Surrogate-model predictions for known or invented materials (not first-principles results):

CdS₀.₆₂₅Se₀.₁₈₇₅Te₀.₁₈₇₅/AlP₀.₃₁₂₅As₀.₆₈₇₅ heterostructure, coherently strained to (001)-oriented InP; ML-HSE06 + spin-orbit coupling (remark: this method failed a lab check); conduction band offset E_c(second layer) − E_c(first layer): 0.6 eV